## ScMgB3O7 (space group Cmme)
ML-DFT-r2SCAN results
phonon free energy at 100 K: 110.8 meV atom⁻¹

## BaLaAgSe3 (space group P-1)
ML-r2SCAN+rVV10 results
universal anisotropy factor AU: 0.72

## IrSF (space group C2/m)
ML-r2SCAN+rVV10 results
energy distance to the next-lowest conduction band with the same spin orientation: 0.20 eV

## CaAlSn5 (space group P4/mmm)
ML-DFT-r2SCAN results
elastic constant C33: 62 GPa

## Mg6Al4W12Au3 (space group P2_1/c)
ML-DFT-r2SCAN results
density of states at the Fermi level: 0.385 per eV per atom

## Ti3Ta2Nb7 (space group Immm)
ML-DFT-r2SCAN results
quasi-static Q_LSPR (−ε1/ε2) at 633 nm: 0.44

## Mn2BiW (space group Pbcm)
ML-DFT-r2SCAN results
cohesive energy: 4.03 eV per atom

## Gd3BiO4Cl4 (space group C2/m)
ML-r2SCAN+rVV10 shifted to the HSE06 gap results
direct absorption onset at α = 10 μm⁻¹: 5.51 eV

## YHfPt4Al2 (space group P-6m2)
ML-DFT-r2SCAN results
average imaginary part of the interband relative permittivity (800–2500 nm): 28.7

## Sr5V4O15 (space group P-3m1)
ML-DFT-r2SCAN results
valence band DOS mass: 6.4 m_e

## Gd3BiO6 (space group P4/mbm), absolute temperature 300 K
ML-DFT-r2SCAN results
median mean free path (MFP) of heat-conducting phonons: 16.6 nm

## Zr5CN4 (space group Immm)
ML-DFT-r2SCAN results
colour parameter L*: 88.8

## CsCS2N5 (space group C2/c)
ML-DFT-r2SCAN results
energy separation between the two lowest conduction bands: 0.01 eV

## ScAtBr4 (space group I4/mcm)
ML-r2SCAN+rVV10 results
hole effective mass in the ab plane: 3.2 m_e

## CoFeO3 (space group R-3)
ML-r2SCAN+U results
energy separation to the next valence band of the same spin: 0.003 eV

## Pb2SeBr2 (space group P-3m1)
ML-r2SCAN+rVV10 results
hole effective mass in the ab plane: 0.57 m_e